Output of a DFT surrogate for real and hypothetical materials:

Q: What does ML-r2SCAN+U+rVV10 and HSE06 give for Ca1 Fe2 Na1 O12 Si4 (No. 1)?
A: The electronic permittivity is 3.1.

Q: What does ML-HSE give for Nb1 O18 Sr6 Ti2 V3 (No. 156)?
A: The electronic permittivity is 5.6.

Q: What does ML-HSE give for SiSe (Cmc21)?
A: The electronic permittivity is 7.1.

Task: estimate the ML-r²SCAN result for Ce1 Mo2 O12 Sr3 U2 (No. 2).
Answer: electronic permittivity by r2SCAN 6.1

Task: estimate the ML-HSE result for C2 Ce1 Cs1 O6 (No. 15).
Answer: electronic permittivity 2.7

Task: estimate the ML-HSE result for Ga5 Hf1 La3 O14 (No. 146).
Answer: electronic permittivity 4.0

Q: What does ML-PBEsol+U, on the structure from r2SCAN+U give for O8 Sr1 Ti4 (No. 2)?
A: The electronic permittivity is 5.1.

Task: estimate the ML-HSE result for ordered CdTe<sub>0.5</sub>S<sub>0.5</sub> (No. 156).
Answer: electronic permittivity 6.2

Q: What does ML-r²SCAN give for As5 Bi3 O12 (No. 1)?
A: The electronic permittivity by r2SCAN is 4.5.

Task: estimate the ML-HSE result for F6 In3 V1 (No. 58).
Answer: electronic permittivity 4.5

Q: What does ML-B3LYP give for Au2 Ba1 Cl3 K9 O7 (No. 4)?
A: The electronic permittivity is 2.8.

Q: What does ML-HSE06, on the structure from r2SCAN give for Gd1 Mn1 Nb1 O6 Sr1 (No. 7)?
A: The electronic permittivity is 4.5.

Task: estimate the ML-r²SCAN result for RbK2TlNbO3F3 (I4mm).
Answer: electronic permittivity by r2SCAN 3.2

Task: estimate the ML-r²SCAN result for Ag1 Al1 Se4 Zn2 (No. 121).
Answer: electronic permittivity by r2SCAN 6.4

Q: What does ML-r²SCAN give for Li3CuS2 (R-3m)?
A: The electronic permittivity by r2SCAN is 4.2.

Q: What does ML-r²SCAN give for barium tellurate (BaTeO<sub>4</sub>) (No. 60)?
A: The electronic permittivity is 3.2.